ML-r2SCAN predicts that the (100) face of SiNb2O7 [#205] has an ionisation energy of 8.54 eV. ML-r2SCAN+rVV10 predicts that the (21-31) surface of TeS3 [R-3c] has an ionisation energy of 5.40 eV. ML-r2SCAN predicts that the (11-20) face of ordered BeTe0.5Se0.5 [#160] has an ionisation energy of 5.65 eV. ML-r2SCAN+rVV10 predicts that the (01-11) surface of HfH2Po [R3m] has an ionisation energy of 4.34 eV. ML-r2SCAN+rVV10 predicts that the (001) face of cobalt orthogermanate (Co2GeO4) [#5] has an ionisation energy of 5.14 eV. ML-r2SCAN+rVV10 predicts that the (010) surface of TlO(OH) [Pmn21] has an ionisation energy of 6.31 eV. ML-r2SCAN predicts that the (10-17) surface of ScIn7O12 [R3] has an ionisation energy of 6.21 eV. ML-r2SCAN predicts that the (001) face of Sm6ReO12 [#111] (remark: 4f levels left out) has an ionisation energy of 3.57 eV. ML-r2SCAN predicts that the (011) face of SrLa2H8 [#71] has an ionisation energy of 5.06 eV. ML-r2SCAN+U predicts that the (100) face of CsCrV2O7 [#13] has an ionisation energy of 3.54 eV. ML-r2SCAN+U predicts that the (011) surface of LaAsO4 [Cmcm] has an ionisation energy of 7.24 eV. ML-r2SCAN+rVV10 gives the (001) face of RbPrSe4 [#5] (remark: 4f levels left out) an ionisation energy of 2.27 eV. ML-r2SCAN predicts that the (11-20) face of ordered Mg0.5Cd0.5S [#160] has an ionisation energy of 6.44 eV. ML-r2SCAN predicts that the (111) face of ordered Zr0.75Ti0.25O2 [#215] has an ionisation energy of 7.27 eV. ML-r2SCAN predicts that the (110) face of Sr2CaIrO6 [#225] has an ionisation energy of 4.81 eV. ML-r2SCAN gives the (001) face of LiTlO2 [#141] an ionisation energy of 5.33 eV. ML-r2SCAN gives the (010) surface of Cd2AlGeI3 [Pmm2] an ionisation energy of 5.17 eV. ML-r2SCAN+rVV10 predicts that the (105) face of calcium pentafluoroaluminate (CaAlF5) [#71] has an ionisation energy of 8.93 eV. ML-r2SCAN+rVV10 gives the (010) surface of SnS [Cmc21] an ionisation energy of 4.77 eV. ML-r2SCAN predicts that the (010) face of OsRhSiP7 [#7] has an ionisation energy of 5.38 eV. ML-r2SCAN predicts that the (100) surface of La2CoTiS5 [Cmc21] has an ionisation energy of 4.46 eV. ML-r2SCAN predicts that the (001) face of Cs2GeF4 [#11] has an ionisation energy of 5.10 eV. ML-r2SCAN+rVV10 gives the (31-1) face of NaNbOCl4 [#5] an ionisation energy of 8.06 eV. ML-r2SCAN gives the (100) surface of B15AsSe16 [Cm] an ionisation energy of 5.18 eV.